ML-r2SCAN+rVV10 predicts that amorphous ZnO-GeO2-In2O3-SnO2 (18 mol% GeO2, 6.3 mol% SnO2 and 5.8 mol% In2O3, balance ZnO) (remark: a learned potential made the glass) has an elastic modulus of 93 GPa.
ML-r2SCAN with HSE06's shift predicts that amorphous Zr0.95La0.05OxNy (N/(N+O) = 0.39) (remark: a learned potential made the glass; this method failed a lab check) has an estimated Eg (Tauc) of 3.17 eV.
ML-r2SCAN+rVV10 predicts that amorphous HfO2-In2O3 (27.4 mol% In2O3, balance HfO2) (remark: a learned potential made the glass) has an elastic modulus of 128 GPa.
ML-r2SCAN+rVV10 gives NaTl2I3 in Immm, orthorhombic an electron band mass of 0.40 m0.
ML-r2SCANh gives Zn8Cu2AgTeO14 in P-1 (remark: without LO-TO splitting) a highest phonon wavenumber at q = 0 (without LO–TO splitting) of 680 cm⁻¹.
ML-r2SCAN+U gives Be12Sb4O21 in R3m, rhombohedral a mh* of 4.6 m0.
ML-r2SCAN with hybrid band edges predicts that a-Ge0.9P0.1O2.05/3C-SiC (remark: a learned potential made the glass; this method failed a lab check) has a conduction band offset (Ge0.9P0.1O2.05 relative to 3C-SiC) of 1.03 eV.
ML-r2SCAN+rVV10 predicts that the As–Al antisite pair in TiCdAl2As4 in I-4, tetragonal (charge: 0) has an E_f (close antisite pair) of 2.08 eV.
ML-r2SCAN+rVV10 gives a (1 0 0)-oriented surface of NaAgMgSiTe4 in I-4, tetragonal an ionization potential of 5.45 eV.
ML-r²SCAN gives a-HfO2 covered by crystalline Sc3Zr, with 2 interfacial O atoms per nm² (remark: a learned potential made the glass) an unrelaxed work of separation of 4.34 J/m2.
ML-r2SCAN+rVV10 predicts that Cd2Te3O3 in C2/c has a mh* of 0.74 m0.
ML-r2SCAN+rVV10 gives the Ti3SiC2(0001)/FeAs2(010) interface (remark: this method failed a lab check) a work of separation of 3.65 J/m2.
ML-r²SCAN gives a (21-30)-oriented surface of ZrMn2 in P63/mmc, hexagonal a surface energy of 2.01 J/m2.
ML-r2SCAN, quasi-harmonic to first order gives Hf3Mg8Bi5 in Fm-3m, cubic an average linear CTE at 300 K (r2SCAN) of 18.4 ppm/K.
ML-r²SCAN gives C2MnHf in P4/mmm, tetragonal a plasma energy ħω_p of 3.54 eV.
ML-r²SCAN gives ScTiFeNi in P4mm, tetragonal a plasma energy ħω_p of 4.52 eV.
ML-r2SCAN with HSE06 band edges predicts that magnesium incorporated on the gallium sublattice (Mg_Ga) in Ag2InGaO4 in P-3m1, trigonal (remark: further charges may be stable) has a charge-state transition level (0/-) referenced to the VBM of 0.21 eV.
ML-HSE predicts that Mn16AgP7S48 in P-62c, hexagonal has an estimated band gap of 0.28 eV.
an ML model of a learned potential predicts that amorphous Se62La24Sr14 oxide has a ρ of 4.31 g/cc.
ML-r2SCAN+rVV10 with HSE06 band edges predicts that MgTiO3(10−14) with a Ni(111) overlayer has an electron injection barrier of 1.27 eV.
ML-r2SCAN+rVV10 predicts that amorphous SnO2-ZnO-Al2O3-HfO2 (33.5 mol% ZnO, 11.7 mol% Al2O3 and 7.8 mol% HfO2, balance SnO2) (remark: a learned potential made the glass) has a ρ of 6.04 g/cc.
ML-r2SCAN+rVV10 with HSE06 band edges predicts that the Zr(10-11)/BaHfN2(001) interface (remark: this method failed a lab check) has an electron injection barrier of 0.06 eV.
ML-r²SCAN gives NiCrSi2 in P4/mmm a plasma energy ħω_p of 4.10 eV.
ML-HSE06+SOC gives the interface of Al0.8125Ga0.1875As0.25Sb0.75 with CdS0.6875Te0.3125 (substrate: GaSb(110)) (remark: this method failed a lab check) a ΔEv (Al0.8125Ga0.1875As0.25Sb0.75 relative to CdS0.6875Te0.3125) of 0.96 eV.